Estimated by a model fitted to DFT

zinc-blende SiGe, Sb_Si substitutional defect with Be occupying one Ge site as its nearest neighbour, an ordered alloy; ML-HSE06; neutral binding energy 2.11 eV
germanium, Si_Ge-Mn_i complex; estimated HSE06; binding energy (positive if they attract) (Si_Ge(0) + Mn_i(+1) → Si_Ge–Mn_i(+1)) 0.13 eV